Compound; Functional; GB segregation free energy [eV]
Mg dissolved in Mo at 800 K; ML-r2SCAN meta-GGA; -0.49